Surrogate-model predictions

The 0 state of Hf interstitial in bixbyite Sc2O3 was studied in surrogate HSE06, where its migration barrier equals 1.94 eV.
Within ML-predicted HSE06, mobile interstitial Zn with charge 0 in AlAs (F-43m) (zinc-blende) is found to have a migration barrier of 0.86 eV.
The first-neighbour pair formed by W at a site normally held by Hf and a vacancy on the Hf sublattice in Hf0.5Zr0.5O2 in hafnia's polar orthorhombic form, with Hf and Zr in alternate (001) planes was studied in estimated HSE06 (remark: shallow levels aren't counted), where its -5/-7 level, VBM-referenced equals 5.46 eV.
Within estimated r2SCAN, diffusing Cd interstitials in the +2 charge state in SnO2 (P42/mnm) (rutile) is found to have a hopping barrier for long-range diffusion of 0.18 eV.
Within ML-estimated HSE06, a complex of the P-on-S substitution and Mn at a site normally held by Mo at nearest-neighbour separation in bulk 2H-MoS2 (remark: shallow levels aren't counted) is found to have a transition level above valence band (0/-1) of 0.99 eV.
The N_O-Cu_i complex in α-quartz SiO2 (P3221) was studied in estimated HSE06, where its stabilization energy of the pair in N_O(0) + Cu_i(+1) → N_O–Cu_i(+1) equals 1.33 eV.
Diffusing Hf interstitials [+1] in θ-Al2O3 was studied in surrogate r2SCAN, where its rate-limiting migration barrier equals 1.55 eV.
Within ML-predicted HSE06, the Ga_In-Ni_i pair in zinc-blende InP (remark: shallow levels aren't counted) is found to have a thermodynamic +1/0 level above the valence band of 0.4 eV.
Within ML-predicted HSE06, a complex of C substituting for O and Mg at a Ti site in rutile TiO2 (P42/mnm) (remark: shallow levels aren't counted) is found to have a location of ε(-3/-4) above the valence band edge of 2.86 eV.
Within estimated r2SCAN, interstitial P, q = -1 in WS2 (P63/mmc) (bulk 2H) is found to have an activation energy for migration of 1 eV.
Within ML-HSE06, a complex of the La-on-In substitution and the Sb_In substitutional defect at nearest-neighbour separation in In0.5Ga0.5As, with In and Ga in alternate (001) planes (the real alloy is mostly random) is found to have a pair binding energy for a Fermi level at mid-gap of 0 eV.
A P_Ge substitution beside a Cd_Ge substitution in diamond-cubic Ge was studied in ML-estimated HSE06, where its binding energy (positive if they attract) (Cd_Ge(-2) + P_Ge(+1) → Cd_Ge–P_Ge(-1)) equals 1 eV.
Vanadium in an interstitial position next to Mn in an interstitial position in wurtzite ZnO was studied in surrogate DFT-HSE06 (remark: shallow levels aren't counted), where its ε(3+/2+) − E$_v$ equals 1.18 eV.
Within ML-predicted HSE06, the Ga_C substitutional defect and the O-on-C substitution on neighbouring sites in diamond (remark: shallow levels aren't counted) is found to have a transition level above valence band (+1/0) of 1.22 eV.
Ag occupying one Al site with Mg occupying one Al site as its nearest neighbour in wurtzite AlN (P63mc) was studied in surrogate HSE06, where its pair binding energy (Ag_Al(0) + Mg_Al(0) → Ag_Al–Mg_Al(0)) equals 0.43 eV.
The nearest-neighbour pair of Ge on the Ca sublattice and the Ti_Ca substitutional defect in cubic CaF2 was studied in estimated HSE06, where its binding energy (positive if they attract) (Ge_Ca(-2) + Ti_Ca(-1) → Ge_Ca–Ti_Ca(-3)) equals 0.76 eV.
A complex of a Br atom occupying an As site and substitutional Te on the As sublattice in zinc-blende GaAs was studied in estimated HSE06, where its binding energy evaluated at the valence band's top equals -0.53 eV.
As on Zr's site next to Ba on Zr's site in monoclinic ZrO2 was studied in ML-HSE06, where its charge-neutral pair binding energy equals 2.93 eV.
P on O's site next to interstitial vanadium (V, which isn't a vacancy) in monoclinic HfO2 (P21/c) was studied in estimated DFT-HSE06, where its binding energy (positive if they attract) (P_O(-1) + vanadium_i(-1) → P_O–vanadium_i(-2)) equals 0.45 eV.
The first-neighbour pair formed by I occupying one N site and substitutional P on the N site in Si2N2O (Cmc21) was studied in estimated HSE06, where its binding energy for E_F pinned at the conduction band's bottom equals -0.17 eV.
A complex of a vacant Si site and a single Co interstitial at nearest-neighbour separation in silicon was studied in ML-estimated HSE06, where its energy gain upon v_Si(-1) + Co_i(+1) → v_Si–Co_i(0) equals 1.73 eV.
B occupying one C site directly beside interstitial Mn in zinc-blende SiC was studied in surrogate HSE06, where its pair binding energy at total charge 0 equals 1.28 eV.
The nearest-neighbour pair of Mn at a site normally held by Y and a single S atom replacing O in cubic Y2O3 was studied in ML-HSE06, where its complex binding energy with E_F at mid-gap equals 0.93 eV.
Substitutional C on the La sublattice next to a Li atom at an interstitial site in hexagonal La2O3 was studied in ML-HSE06, where its binding energy of the pair in charge state +3 equals 0.53 eV.